Surrogate-model predictions

film of NiMnSb(110) [F-43m] on ScNi₂(100) [Fd-3m] by ML-predicted r²SCAN+rVV10 -> work of separation per unit area 3.11 J m⁻²
film of SmRh(110) [Pm-3m] on Ba₅Nb₄O₁₅(0001) [P-3m1] by ML-predicted r²SCAN+rVV10 (remark: this method failed a lab check: work of separation) -> work of separation per unit area 1.5 J m⁻²
I-42d CuPN2(101) on F-43m BP(100) by ML-predicted r²SCAN+rVV10 -> work of separation per unit area 3.61 J m⁻²
Fm-3m Co2MnSn(110) on P63/mmc Ti(0001) by ML-predicted r²SCAN+rVV10 -> work of separation per unit area 4.49 J m⁻²
film of scandium trialuminide (111) [Pm-3m] on LiGa(111) [Fd-3m] by ML-predicted r²SCAN+rVV10 -> work of separation per unit area 1.14 J m⁻²
film of iron palladium (001) [P4/mmm] on titanium nitride (100) [Fm-3m] by ML-predicted r²SCAN+rVV10 -> work of separation per unit area 3.6 J m⁻²
film of nickel subsulfide (10-11) [R32] on Ti₂AlN(10-10) [P6₃/mmc] by ML-predicted r²SCAN+rVV10 -> work of separation per unit area 1.71 J m⁻²
Fm-3m ScB12(111) on C2/m MnPS3(001) by ML-predicted r²SCAN+rVV10 (remark: this method failed a lab check: work of separation) -> work of separation per unit area 1.01 J m⁻²